Estimated by a model fitted to DFT

At the ML-r2SCAN+rVV10 level, Pmc21 AlGaN2(010) [wurtzite (10-10)] on Pna21 CdP2(100) shows a work of separation of 1.33 J/m².
According to ML-r2SCAN+rVV10, the rhombohedral nickel carbide (01-12)/hexagonal niobium disilicide (10-10) interface has a work of separation of 4.57 J/m².
According to ML-r2SCAN+rVV10, the orthorhombic silver copper sulfide (100)/rhombohedral KYS2(0001) interface has a work of separation of 0.58 J/m².
According to ML-r2SCAN+rVV10, the cubic YbHg(110)/cubic dititanium carbide (100) interface has a work of separation of 2.18 J/m².
According to ML-r2SCAN+rVV10, the hexagonal hafnium diboride (11-20)/hexagonal carbon(0001) interface has a work of separation of 0.65 J/m².
According to ML-r2SCAN+rVV10, I4/mcm Ta2B(001) on Pm-3n W(100) has a work of separation of 6.24 J/m².
According to ML-r2SCAN+rVV10, the tetragonal tellurium dioxide (101)/orthorhombic barium germanate (001) interface has a work of separation of 0.61 J/m².
According to ML-r2SCAN+rVV10, the hexagonal cadmium sulfide (11-20)/cubic ruthenium monosilicide (110) interface has a work of separation of 1.42 J/m².